Surrogate-model predictions

- cubic TmIn3 (111) on top of trigonal PbSb2O6 (11-20): surrogate r²SCAN+rVV10 (remark: this method failed a lab check: work of separation) work of separation 2.31 J/m2
- cubic ScAl3 (111) on top of rhombohedral Ba3V2O8 (0001): surrogate r²SCAN+rVV10 (remark: this method failed a lab check: work of separation) work of separation 0.69 J/m2
- hexagonal LaCu2 (10-11) on top of cubic PtIn2 (111): surrogate r²SCAN+rVV10 work of separation 2.03 J/m2
- film of Sr (001) on Ti-terminated Ti2AlC (0001) (211 MAX type): surrogate r²SCAN+rVV10 (remark: this method has passed no lab check, and failed one on pairs that react) work of separation 1.69 J/m2
- hexagonal Ru (0001) on top of cubic VRh3 (111): surrogate r²SCAN+rVV10 work of separation 5.84 J/m2
- tetragonal CoPt (001) on top of cubic NdS (100): surrogate r²SCAN+rVV10 work of separation 2.55 J/m2
- Fm-3m ZrB12(110) on P2/c InNbO4(110): surrogate r²SCAN+rVV10 (remark: this method failed a lab check: work of separation) work of separation 2.5 J/m2
- tetragonal HfSiO4 (100) on top of cubic K2Te (111): surrogate r²SCAN+rVV10 work of separation 0.29 J/m2
- film of La (111) on La2SiO5 (−101) (X1 oxyorthosilicate type): surrogate r²SCAN+rVV10 (remark: this method failed a lab check: a work of adhesion's change between two substrates) work of separation 1.22 J/m2
- orthorhombic MoP2 (010) on top of orthorhombic Ag3Sn (001): surrogate r²SCAN+rVV10 work of separation 1.37 J/m2
- orthorhombic FeSe2 (101) on top of cubic RbGeI3 (110): surrogate r²SCAN+rVV10 work of separation 0.3 J/m2
- film of AgMg (110) on MgGa2O4 (001) (spinel type): surrogate r²SCAN+rVV10 (remark: this method failed a lab check: a work of adhesion's change between two substrates) work of separation 0.8 J/m2
- tetragonal V3B2 (100) on top of orthorhombic PdF4 (010): surrogate r²SCAN+rVV10 (remark: this method failed a lab check: work of separation) work of separation 6.89 J/m2
- Cmc21 Ag2GeS3(010) on Pmc21 InGaN2(010) [wurtzite (10-10)]: surrogate r²SCAN+rVV10 work of separation 1.37 J/m2
- cubic CoGa (110) on top of hexagonal TiB2 (10-11): surrogate r²SCAN+rVV10 work of separation 3.38 J/m2
- orthorhombic NiB (010) on top of rhombohedral B13C2 (0001): surrogate r²SCAN+rVV10 work of separation 2.75 J/m2